Provenance: each value below was estimated by a machine-learned model emulating the named method, and none was calculated or measured. Some random noise has been added.

Based on ML-r2SCAN, the interfacial segregation energy for one Mo atom in an interstitial position where TaN meets Si (111) (remark: an idealized interface) is estimated at -0.8 eV.
ML-HSE06 puts the binding energy (positive if they attract) (between neutral defects) for the complex formed by carbon substituting for oxygen and a nickel interstitial defect (C(O)–Ni(i)) in baddeleyite (O2Zr) at 4.1 eV.
The ML-HSE06 functional places the pairing energy (neutral defects, positive if bound) for F on Si's site next to S on Ge's site in zinc-blende SiGe (F-43m, an ordered alloy) at 2.17 eV.
ML-r2SCAN impurity-modified work of separation for a film of Ir (111) on Sr-terminated SrHfO3 (010) (orthorhombic perovskite type) with C impurities at 2.0e14 cm⁻² at the interface (remark: not checked against measurements): 1.00 J m-2.
For Mo2B (relaxed from COD 1511240) on Si (001) with the Nb_i defect at the interface (remark: an idealized interface), ML-r2SCAN gives the segregation energy as -2.2 eV.
When the Hf2Cu/Ge (001) heterointerface hosting a substitutional S atom (remark: an idealized interface) is treated with ML-r2SCAN, the interfacial segregation energy (energy at the preferred interface site, taking the semiconductor interior as zero) is -3.0 eV.
If you need the binding energy (positive if they attract) (between neutral defects) for Mo on Si's site next to interstitial Mo in diamond cubic Si (Fd-3m), ML-HSE06 gives 2.30 eV.
ML-r2SCAN energy of segregation (dopant at the optimal interface site minus dopant in the semiconductor) for Zr at an interstitial site at the interface between Cd (hcp) and SiGe (110) (remark: an idealized interface): -1.9 eV.
If ML-HSE06 is used for 1L-MoSe2 containing N substituting for Se and a single Se vacancy as nearest neighbours, the resulting pair dissociation energy (energy needed to split the neutral pair into isolated neutral defects) is 1.73 eV.
ML-r2SCAN predicts the energy of segregation (dopant at the optimal interface site minus dopant in the semiconductor) for Hf at an interstitial site at the YZn3/Si (110) interface (remark: an idealized interface) to be -2.6 eV.
Checked the ML-r2SCAN segregation energy per atom (most stable interface position minus a position inside the semiconductor) for Re (hcp) on Si (111) with the O_i defect at the interface (remark: an idealized interface) and got about -0.2 eV.
The predicted E_bind (neutral defects, positive if bound) for a Cr interstitial adjacent to Co replacing Zn in ZnTe (F4̄3m), using ML-HSE06, is about 2.02 eV.
The relaxed film-substrate work of separation obtained with ML-r2SCAN+rVV10 for an interface holding 11.9 N atoms per square nanometre between Pb (001) and RhSi (110) (FeSi type) (remark: this method has passed no lab check, and failed one on pairs that react) is 0.5 J m-2.
For V2O5 (001) (shcherbinaite type) coated with Cu (111), with 9.8 C atoms per square nanometre at the boundary (remark: not checked against measurements), the interfacial work of separation (both surfaces relaxed, impurity retained by the one that binds it more strongly) expected from ML-r2SCAN is 0.3 J m-2.
The short answer is that the ML-r2SCAN bulk-to-interface transfer energy (dopant energy at the best interface site minus that in the semiconductor) for the NbGe2 (CrSi2 type)/Si (110) heterointerface hosting substitutional Ga (remark: an idealized interface) is -1.2 eV.
